Ba2SnS4 [Pna21, no. 33], (011) slab / ML-r2SCAN+rVV10 / surface formation energy 0.5 J m-2
WSi2 on 4H-SiC(000-1) / ML-DFT (r2SCAN) / interfacial energy 2.5 J m-2
Ti8PtSn2 [C2/m] / ML-DFT (r2SCAN) / plasma frequency 1.4 eV
a-Zr13.3La9.3Si6W4.7O66.7 / ML-r2SCAN+rVV10 (remark: a learned potential made the glass) / modulus of elasticity 86 GPa
ScAu2Ga [Cmcm, no. 63] / ML-DFT (r2SCAN) / heat of formation -0.6 eV per atom
B15H15Cl2N3O4 [P4bm, no. 100] / ML-r2SCAN+rVV10 / heat of formation -0.6 eV per atom
a-Al15.9Si10.1B8.5Ca4.3O61.2 / ML-r2SCAN with HSE06's shift (remark: a learned potential made the glass; this method failed a lab check) / predicted Tauc-plot optical bandgap 6.6 eV
TaO2(100) (P42/mnm) on BaB2Se6(001) (Cmce), fit 2 / ML-r2SCAN+rVV10 with HSE06 band edges (remark: this method failed a lab check) / n-type SBH 1.2 eV
Sc2NbCoOs4B2 [Imm2, no. 44] / ML-DFT (r2SCAN) / elastic shear modulus 132 GPa
Ba0.5Sr0.5Sn0.25Ge0.75O3/SrTiO3 heterojunction grown on Ba0.5Sr0.5Sn0.25Ge0.75O3(001) / an ML model of a dielectric-dependent hybrid with spin–orbit coupling (remark: this method failed a lab check) / CBO (SrTiO3 − Ba0.5Sr0.5Sn0.25Ge0.75O3) 1.4 eV
La9Y3Al6Pd3Au16 [P1, no. 1] / ML-DFT (r2SCAN) / plasma frequency 2.3 eV
lanthanum orthoborate [P21/m, no. 11] / ML-hybrid DFT (HSE06) / high-frequency dielectric constant 3.3
In5Fe9 [P-1, no. 2] / ML-r2SCAN+rVV10 / elastic shear modulus 42 GPa
SrMnO3 [C2/c] / ML-hybrid DFT (HSE06) / high-frequency dielectric constant 4.9
ZnO(0001)/Sc3In interface / ML-r2SCAN with HSE06 band edges (remark: this method failed a lab check) / n-type SBH -0.2 eV
a-La26.8Si7.2Zr3.8O62.2 / ML-DFT (r2SCAN) (remark: a learned potential made the glass) / DC dielectric constant 22
ZrIr2Sn2 [I4/mmm, no. 139] / ML-DFT (r2SCAN) / plasma frequency 4.1 eV
IrGe4As3 [P1, no. 1], interstitial hydrogen / an ML model of the study of a defect (r2SCAN+rVV10, against HSE06's band edges, with one trapped carrier's self-interaction removed) (remark: further charges may be stable) / defect formation energy E_f (E_F at midgap, most favorable chemical potentials) 1.4 eV
a-Si25.2B7.3Li4O63.4 / ML-DFT (r2SCAN) (remark: a learned potential made the glass) / DC dielectric constant 4.2
Ag2YGaTe4 [I-4], Si on Ga's site / ML-r2SCAN+rVV10 with HSE06 band edges (remark: further charges may be stable) / (0/+1) CTL above the VBM 1.3 eV
CoSi2(111) (Fm-3m) on ZnSnAs2(110) (I-42d) / ML-r2SCAN+rVV10 with HSE06 band edges (remark: this method failed a lab check) / n-type SBH 0.0 eV
amorphous Nb0.7Hf0.3O2.35 in contact with InGaSb2 / ML-r2SCAN with hybrid band edges (remark: a learned potential made the glass; this method failed a lab check) / electron injection barrier 1.6 eV
SrHfO3/K0.5Ag0.5Ta0.25Nb0.75O3 heterojunction grown on KTaO3(001) / an ML model of a dielectric-dependent hybrid with spin–orbit coupling (remark: this method failed a lab check) / CBO (K0.5Ag0.5Ta0.25Nb0.75O3 − SrHfO3) -2.8 eV
monolayer Bi2Te3 on Rh(100) / ML-r2SCAN+rVV10 with HSE06 band edges (remark: this method failed a lab check) / n-type SBH -0.5 eV
Na4Sr2V3P5O22 [Pnma, no. 62], (210) slab, from the bulk band edges / ML-DFT (r2SCAN) / VBM depth below vacuum 4.9 eV
Sc2InZr2N3 [P63/mmc, no. 194], neutral missing indium atom, In-rich / ML-DFT (r2SCAN) / E_form 2.3 eV
GaSb/GaP0.0625Sb0.9375 on GaAs(001) / ML-HSE06 with spin–orbit coupling (remark: this method failed a lab check) / VBO (GaSb − GaP0.0625Sb0.9375) 0.1 eV
Zr2AlH [P63/mmc, no. 194] / ML-PBEsol with spin–orbit coupling / electron-phonon resistivity at 300 K 30 uOhm cm
LiAu7 [I4/mmm, no. 139] / ML-DFT (r2SCAN) / elastic shear modulus 23 GPa
1L-HfSe2/TiS2 interface / ML-r2SCAN+rVV10 with HSE06 band edges (remark: this method failed a lab check) / n-type SBH 1.0 eV
copper germanium sulphide [Cmc21, no. 36], at 300 kelvin / ML-DFT (r2SCAN) / isotopically pure lattice thermal conductivity 7 W/m-K
lanthanum orthotantalate [P21/c, no. 14], tantalum-site tungsten / ML-DD-RSH-CAM (remark: further charges may be stable) / (-1/0) CTL above the VBM 4.7 eV